Learned estimates of DFT results for possibly hypothetical materials:

When Li₂AlCrO₄ (P2/m) is calculated with ML-r2SCAN+U, the highest long-wavelength LO phonon frequency ω_LO is 775 cm⁻¹.
We ran ML-DFT-r2SCAN on KSr(GaH₄)₃ (Pna2₁) and found that its conduction-band Fröhlich electron–phonon coupling constant is 4.7.
We ran ML-DFT-r2SCAN on TiZrZn (Fmmm) and found that its electronic DOS at the Fermi energy is 0.76 per eV per atom.
When Y₄PtGa₃ (Pmm2) is calculated with ML-DFT-r2SCAN, the bare conduction-electron plasma energy E_p is 2.80 eV.
When CoRuSi₂ (P4/n) is calculated with ML-DFT-r2SCAN, the imaginary part of the interband dielectric function at 1.5 eV is 16.3.
We ran ML-DFT-r2SCAN on Co₄GeO₈ (F4̄3m) and found that its maximum e_31,f is 0.080 C/m².
When La₅Ti₇Sn₃As₈Os₇ (Imm2) is calculated with ML-DFT-r2SCAN, the zero-point energy is 30.7 meV atom⁻¹.
We ran ML-r2SCAN+rVV10 on the cubic TiC(100)/rhombohedral RbHoSe₂(101̄1) interface and found that its dipole potential step across the interface is 1.35 eV.
We ran ML-DFT-r2SCAN on Ti₉Mn₂Sn₉O₄ (I4̄) and found that its bare conduction-electron plasma energy E_p is 2.10 eV.
When MnRb₂(CO₃)₂ (P3̄) is calculated with ML-r2SCAN+rVV10, the m_e* along c is 1.57 m0.
When AgPTeO6 (P-31c) (at 300 K) is calculated with ML-DFT-r2SCAN, the κ_L,c is 1.05 W/mK.
When ZrAu₂Al₂ (I222) is calculated with ML-DFT-r2SCAN, the λ × ρ_0 is 18.9 ×10⁻¹⁶ Ω m².